These calculated values have been blurred a little, so none is exact

Calculations on the B_Ga-In_Ga pair in wurtzite GaN with approximate HSE06 yield an energy of the +1/0 transition below the conduction band bottom of 2.99 eV. Calculations on Si at a C site next to a V_C vacancy in C [Fd-3m] with approximate HSE06 yield a binding energy with the Fermi level at mid-gap of 5.9 eV. With approximate r2SCAN, we obtain for substitutional Ni on the Zn sublattice diffusing with a Zn vacancy [-2] in zinc-blende ZnS (unpaired electrons: 2) a rate-limiting migration barrier (in all three dimensions) of 1.29 eV. Calculations on one Lu atom in place of a host Hf atom with the Ca-on-Hf substitution as its nearest neighbour in m-HfO2 with approximate HSE06 (remark: the host may rearrange around Ca_Hf–Lu_Hf(0); the host may rearrange around Ca_Hf(0)) yield a neutral-state association energy of 0.42 eV. Calculations on La on Al's site next to Zr on Al's site in α-Al2O3 [R-3c] with approximate HSE06 (remark: some electrons of La_Al–Zr_Al(-2) may be the host's own) yield a binding energy (positive if they attract) (La_Al(0) + Zr_Al(-1) + e⁻ → La_Al–Zr_Al(-2)) of 1.01 eV. Calculations on the nearest-neighbour pair of the Cl-on-C substitution and B substituting for C in 4H-SiC [P63mc] with approximate HSE06 yield a binding energy (positive if they attract) (B_C(-1) + Cl_C(+2) → B_C–Cl_C(+1)) of 1.01 eV. Calculations on an extra Li atom between lattice sites as a nearest neighbour of a single Fe atom replacing Ga in β-Ga2O3 with approximate HSE06 yield a transition level above valence band (+2/+1) of 0.76 eV. Calculations on F_int with charge -1 in AlAs (zinc-blende) with approximate r2SCAN yield an activation energy for migration (in all three dimensions) of 0.7 eV.